Calculated results with some random noise added

| Formula | System | Functional | Remark | Binding energy (positive if they attract) (Fermi level at the valence band's top) [eV] |
|---|---|---|---|---|
| ZnO | nearest-neighbor Si$_\text{Zn}$–S$_\text{O}$ pair | approximate HSE06 hybrid DFT | the host may rearrange around S_O(+2) | -0.85 |